Estimated by a model fitted to DFT

With ML-predicted r2SCAN+rVV10, we obtain for a film of P4/mmm CuAu(001) on P-4m2 AlInAs2(100) [zincblende (110)] (remark: this method failed a lab check: work of separation) a work per unit area to separate the interface into two free surfaces of 2.1 J/m². With ML-predicted r2SCAN+rVV10, we obtain for a film of Fd-3m LaPt2(100) on Fm-3m RaF2(111) (remark: this method failed a lab check: work of separation) a work per unit area to separate the interface into two free surfaces of 1.3 J/m². Calculations on a film of Pnma AlO2H(100) on P2_1/c Pb2O3(10-1) with ML-predicted r2SCAN+rVV10 yield a work per unit area to separate the interface into two free surfaces of 0.8 J/m². With ML-predicted r2SCAN+rVV10, we obtain for a film of Cmcm HfGe2(021) on Cmcm Pd3Te2(010) a work per unit area to separate the interface into two free surfaces of 2 J/m². With ML-predicted r2SCAN+rVV10, we obtain for a film of R-3m Y2C(10-14) on Fm-3m Pt(111) a work per unit area to separate the interface into two free surfaces of 4 J/m². Calculations on P42/mnm SnO2(101) on Pnma NdBO3(011) with ML-predicted r2SCAN+rVV10 yield a work per unit area to separate the interface into two free surfaces of 1.4 J/m². With ML-predicted r2SCAN+rVV10, we obtain for a film of Im-3m W(100) on P4_32_12 ZnP2(001) (remark: this method failed a lab check: work of separation) a work per unit area to separate the interface into two free surfaces of 3.3 J/m². With ML-predicted r2SCAN+rVV10, we obtain for a film of R-3m Sb(01-15) on R-3m GeSb2Te4(0001) (remark: this method failed a lab check: work of separation) a work per unit area to separate the interface into two free surfaces of 0.2 J/m². Calculations on Pnma PtSi(011) on R-3m RbSmS2(11-20) with ML-predicted r2SCAN+rVV10 (remark: this method failed a lab check: work of separation) yield a work per unit area to separate the interface into two free surfaces of 1.1 J/m². Calculations on Imma BaAg2(112) on P42/mnm GeO2(110) with ML-predicted r2SCAN+rVV10 (remark: this method failed a lab check: work of separation) yield a work per unit area to separate the interface into two free surfaces of 1.6 J/m². Calculations on a film of Fm-3m Co(100) on Fm-3m TaC(100) with ML-predicted r2SCAN+rVV10 yield a work per unit area to separate the interface into two free surfaces of 3.1 J/m². With ML-predicted r2SCAN+rVV10, we obtain for Pm-3n Cr3Si(100) on Fm-3m NbN(100) a work per unit area to separate the interface into two free surfaces of 4 J/m². Calculations on Fm-3m ZrO2(110) on I-42d AgGaTe2(110) with ML-predicted r2SCAN+rVV10 yield a work per unit area to separate the interface into two free surfaces of 0.8 J/m². Calculations on P63/mmc Mg(10-10) on Pm-3m VRh3(110) with ML-predicted r2SCAN+rVV10 yield a work per unit area to separate the interface into two free surfaces of 3.5 J/m². Calculations on a film of R-3m Bi2Se3(0001) on R-3m BaTiF6(11-20) with ML-predicted r2SCAN+rVV10 yield a work per unit area to separate the interface into two free surfaces of 0.2 J/m². With ML-predicted r2SCAN+rVV10, we obtain for Fm-3m Cu(100) on Cmcm SrSn(111) a work per unit area to separate the interface into two free surfaces of 1.8 J/m².